Approximate values: calculated results with some random noise added.

Modelling boron replacing silicon at site 3 (surrounded by 3 Co and 2 Si) in atomic plane 1 of sample 4 of an amorphous Co0.50Si0.50 contact on silicon with approximate r²SCAN (VASP, relaxed), one finds that the bulk-to-site segregation energy is about 0.18 eV.
Modelling the Ga-doped a-Ti0.33(Si,Ge)0.67/Si0.5Ge0.5 contact (sample 4, dopant on Ge site 1 in plane 1, next to 1 Ti, 2 Ge and 2 Si) with approximate r²SCAN (Ansatz, unrelaxed), one finds that the bulk-to-site segregation energy is -1.26 eV.
This section concerns carbon replacing silicon at site 4 (surrounded by 1 Ti and 4 Si) in atomic plane 2 of sample 7 of an amorphous Ti0.50Si0.50 contact on silicon, whose bulk-to-site segregation energy in approximate HSE06+SOC is 0.3 eV.
Estimated bulk-to-site segregation energy for the B-doped a-Ti0.50Si0.50/Si contact (sample 20, dopant on Si site 1 in plane 3, with 4 Si neighbors) (approximate r²SCAN (Ansatz, unrelaxed)): about -0.23 eV.
We report the approximate r²SCAN (Ansatz, on VASP's structure) bulk-to-site segregation energy for a-Ti0.50(Si,Ge)0.50/Si0.5Ge0.5 interface model 9 with P_Ge in plane 5 (site 3, first shell of 3 Ge and 1 Si) as -0.15 eV.
In the approximate HSE06+SOC description of Sb in a void of the film (site 2, with 4 Zr and 5 Si as neighbours) at a contact of amorphous Zr0.50Si0.50 on Si, sample 2, the bulk-to-site segregation energy is -1.43 eV.
At the approximate r²SCAN (VASP, unrelaxed) level, the bulk-to-site segregation energy for the Ga-doped a-Co0.50Si0.50/Si contact (sample 3, dopant on Si site 4 in plane 3, with 4 Si neighbors) is about -0.18 eV.
Checked the approximate r²SCAN (VASP, relaxed) bulk-to-site segregation energy for Se_Ge at the a-Ti0.50(Si,Ge)0.50/Si0.5Ge0.5 contact (plane 3, site 5, 2 Ge + 2 Si neighbours, wide sample 7) and got about -1.62 eV.
This section concerns the B-doped a-Ti0.50Si0.50/Si contact (sample 5, dopant on Si site 1 in plane 4, with 4 Si neighbors), whose bulk-to-site segregation energy in approximate r²SCAN (Ansatz, on VASP's structure) is -0.82 eV.
The bulk-to-site segregation energy obtained with approximate r²SCAN (VASP, relaxed) for B for Si in plane 2 (site 1, with 4 Si as neighbours) at a contact of amorphous Ti0.50(Si,Ge)0.50 on Si0.5Ge0.5, sample 3 is 0.3 eV.
For reference, the approximate r²SCAN (VASP, relaxed, force limit: 0.01, spin orbit: False) bulk-to-site segregation energy for the Sn-doped a-Zr0.50Si0.50/Si contact (sample 2, dopant on Si site 1 in plane 4, with 4 Si neighbors) is about 0.27 eV.
The approximate r²SCAN (Ansatz, unrelaxed, k points: 4) data give the bulk-to-site segregation energy for the Ga-doped a-Ti0.50Si0.50/Si contact (sample 9, dopant on Si site 4 in plane 4, with 4 Si neighbors) as about -0.9 eV.
